# Properties predicted by machine learning for known or invented materials (not first-principles results)

ML-DFT-r2SCAN run on Ca3SeS2 [P-3m1], at a temperature of 300 K finished: lattice contribution to thermal conductivity in the isotopically pure limit = 10.4 W m-1 K-1
ML-DFT-r2SCAN run on K3SbO4 [P2/c] finished: directionally averaged lattice thermal conductivity κ_l at 300 K for a monoisotopic composition (Peierls–Boltzmann equation, r2SCAN) = 1.59 W m-1 K-1